A fitted model's guesses for possibly hypothetical materials.

We ran ML-r2SCAN on Sb3Ni in contact with amorphous ZrO2 (remark: a learned potential made the glass) and found that its unrelaxed Wad is 0.23 J m⁻².
We ran ML-r2SCAN+D3 on a-Ge41Te59 (remark: a learned potential made the glass) and found that its formation energy E_f is 0.05 eV atom⁻¹.
When GaIn6LuP8 (space group Pbam) is calculated with ML-HSEsol, the low-frequency dielectric constant is 13.5.
When the F8FrTc(103) surface (space group P4/nmm) (from the bulk band edges) is calculated with ML-r2SCAN, the ionization potential (IP) is 8.84 eV.
When S replacing Se in Se2Si (space group Ibam) (at the defect's most favorable μ limit) is calculated with ML-r2SCAN+rVV10 with HSE06 band edges (remark: further charges may be stable), the defect formation enthalpy with the Fermi energy at midgap is 0.01 eV.
We ran ML-r2SCAN+rVV10 on Be3Co3Ge2S6Sb (space group P21/c) and found that its hole mass is 0.70 m0.
We ran ML-r2SCAN+rVV10 on Cl14H2HgRuTl2 (space group R-3) and found that its average electron effective mass is 2.73 m0.
When BFe5Mn6 (space group Immm) is calculated with ML-r2SCAN, the bulk modulus is 133 GPa.
When Mn and Ba on each other's sites in Ba2MnS3 (space group Cmcm) (charge: 0) is calculated with ML-r2SCAN+rVV10, the close anti-site pair energy is 3.15 eV.
When the LaMg5(11-22) surface (space group P6/mmm) is calculated with ML-r2SCAN, the work function φ is 3.50 eV.
When BaPd3Si2 (space group C2/m) is calculated with ML-HSE06, the estimated energy gap is 0.00 eV.
When the interface between YRh5 and 4H-SiC(000-1) is calculated with ML-r2SCAN, the interfacial energy is -0.50 J m⁻².
When Pt3Ta (space group P21/m) is calculated with ML-r2SCAN, the estimated energy gap is 0.00 eV.
We ran an ML model of the study of a defect (r2SCAN+rVV10, against HSE06's band edges) on interstitial Li in Be2GeSiAs4 (space group Pc) (remark: further charges may be stable) and found that its formation energy of the defect with the Fermi level at mid-gap, under growth conditions that favour it is 0.98 eV.
We ran ML-r2SCAN+rVV10 with HSE06 band edges on a Sr3SiO(010)/CuInSe2(110) junction and found that its band offset VBM(Sr3SiO) − VBM(CuInSe2) is 0.82 eV.
We ran ML-r2SCAN on amorphous Er37Al33Si30 oxide (remark: a learned potential made the glass) and found that its formation energy E_f is -3.16 eV atom⁻¹.
We ran ML-r2SCAN on Bi7Mg8Na3Sn4 (space group Pm-3m) and found that its estimated energy gap is 0.00 eV.
When AuY4Zn3 (space group P4/mmm) is calculated with ML-r2SCAN, the bulk resistivity at room temperature is 44.6 μΩ cm.
When the In0.9375Al0.0625As0.5P0.5–GaSb0.0625As0.9375 heterointerface grown on In0.269Ga0.731As(110) is calculated with ML-HSE06 + SOC (remark: this method failed a lab check), the band offset VBM(In0.9375Al0.0625As0.5P0.5) − VBM(GaAs0.9375Sb0.0625) is -0.16 eV.
We ran ML-r2SCAN+rVV10 on the SrTiO3(100)/PdSe2(001) interface (remark: this method failed a lab check) and found that its ideal work of separation (W_sep) is 0.57 J m⁻².
We ran ML-HSE06 on Cs3Ga13As10 (space group Pm-3) and found that its estimated energy gap is 0.30 eV.
When K4RbInSn2Br12 (space group P3m1) is calculated with ML-r2SCAN+rVV10, the estimated energy gap is 1.55 eV.
When Br replacing Te in ordered Mg0.5Cd0.5Te (space group Cm) (at the defect's most favorable μ limit) is calculated with ML-r2SCAN+rVV10 with HSE06 band edges (remark: further charges may be stable), the defect formation enthalpy with the Fermi energy at midgap is 0.46 eV.
We ran ML-HSE06 on Ag2B2Se8Sr3Zn (space group Cmm2) and found that its estimated energy gap is 2.22 eV.